Machine-learning estimates, not calculations

C2/m Nb6C5(11-1) on Cmce CoGe2(110) was studied in surrogate r2SCAN+rVV10, where its work of separation W_sep equals 3.5 J/m^2. a Pt₂Si (100) [I4/mmm]/PbSe (100) [Fm3̄m] stack was studied in surrogate r2SCAN+rVV10 (remark: this method failed a lab check: work of separation), where its work of separation W_sep equals 1.18 J/m^2. Within surrogate r2SCAN+rVV10, a Li (110) [Im3̄m]/Mg₃P₂ (110) [Ia3̄] stack (remark: this method failed a lab check: work of separation) is found to have a work of separation W_sep of 1.23 J/m^2. Within surrogate r2SCAN+rVV10, a KLuS₂ (101̄4) [R3̄m]/BaHfN₂ (001) [P4/nmm] stack is found to have a work of separation W_sep of 1.04 J/m^2. Within surrogate r2SCAN+rVV10, P4132 Ta3Al2C(100) on R-3c Al2O3(01-12) (remark: this method failed a lab check: work of separation) is found to have a work of separation W_sep of 1.93 J/m^2. Within surrogate r2SCAN+rVV10, P63/mmc Tc(0001) on Fm-3m ZrN(100) is found to have a work of separation W_sep of 3.13 J/m^2. a Pt₆Si₅ (001) [P2₁/m]/Ir (111) [Fm3̄m] stack was studied in surrogate r2SCAN+rVV10, where its work of separation W_sep equals 4.75 J/m^2. a ScSi (001) [Cmcm]/Pt₃Ge₂ (001) [Pnma] stack was studied in surrogate r2SCAN+rVV10, where its work of separation W_sep equals 2.35 J/m^2. Within surrogate r2SCAN+rVV10, P4/mmm TiAl(101) on P-6m2 WC(10-11) is found to have a work of separation W_sep of 4.35 J/m^2. Within surrogate r2SCAN+rVV10, a BaSnO₃ (100) [Pm3̄m]/KO (010) [Cmce] stack is found to have a work of separation W_sep of 1.77 J/m^2. an Al (111) [Fm3̄m]/Cu₂SiS₃ (010) [Cc] stack was studied in surrogate r2SCAN+rVV10 (remark: this method failed a lab check: work of separation), where its work of separation W_sep equals 0.92 J/m^2. I4/mcm Mo5Ge3(101) on R-3c Zr3O(0001) was studied in surrogate r2SCAN+rVV10, where its work of separation W_sep equals 4.23 J/m^2.